Learned estimates of DFT results for real and hypothetical materials.

[ML-DFT (r2SCAN)] tetragonal BaHg₈ in I4/mmm: density = 11.3 g/cm³
[ML-r2SCAN+rVV10 with HSE06 band edges] F-43m ScPdSb(110) on P-4m2 Si3Ge(110) [diamond structure (100)], fit 2: conduction offset (film less substrate) = 0.06 eV